compound, functional, remark, modulus of elasticity in tension [GPa]
"amorphous cobalt-niobium-boron (73 at.% Co, 17 at.% Nb and 10 at.% B)", ML-DFT (r2SCAN), a learned potential made the glass; the modulus is about 15% above a fully relaxed glass's, 164